However they are worded, all statements below give machine-learned estimates of the named method's results, not calculations or measurements. Some random noise has been added.

We consider Mn at an interstitial site trapped by the B4V cluster in silicon, for which the ML-estimated HSE06 interstitial trapping energy (energy before capture minus energy after, neutral charge states throughout) is about 2.2 eV.
Within ML-estimated HSE06, the binding energy (drop in energy from two distant neutral defects to one neutral pair) for a vacant Ca site paired with the Ca vacancy at nearest-neighbour distance in CaF2 (Fm-3m) comes to -0.63 eV.
The ML-estimated r2SCAN data give the relaxed work of separation (impurity left on the energetically preferred surface) for Nb(110)/ZrO2(101) (tetragonal zirconia structure) with a sheet density of 1.0e15 Mn atoms per cm² between film and substrate (remark: not checked against measurements) as about 2.15 J/m².
Here the association energy (energy released on pairing, with all species neutral) for the first-neighbour pair formed by one Fe atom in place of a host In atom and the Zr interstitial in bixbyite In2O3 is given by ML-estimated HSE06 as 2.30 eV.
If you need the incremental interstitial binding energy for interstitial Fe added to a vacant site bordered by one Sn in substitutional positions in Ge (remark: all defects neutral), ML-estimated HSE06 gives 3.3 eV.
ML-estimated HSE06 predicts the pair stabilization energy (energy saved by combining two neutral defects into a neutral complex) for Se occupying one O site adjacent to the N_i defect in polar orthorhombic HfO2 to be 1.1 eV.
The value we adopt for the ML-estimated HSE06 defect-pair binding energy (all species neutral, positive for attraction) of substitutional Fe on the Si site directly beside the Hf interstitial in SiGe (F-43m) is 2.6 eV.
The entry for K(110) bonded to LaB6(111) (calcium hexaboride structure) with Zr at a dose of 1.1e15 cm^-2 in between (remark: not checked against measurements) records the ML-estimated r2SCAN work of separation as about 0.8 J/m².
The best-site segregation energy (interface minus semiconductor interior) obtained with ML-estimated r2SCAN for Zr3Au (relaxed from COD 1510331) on Si(110) with the Sb_Si substitutional defect at the interface (remark: an idealized interface) is -0.96 eV.
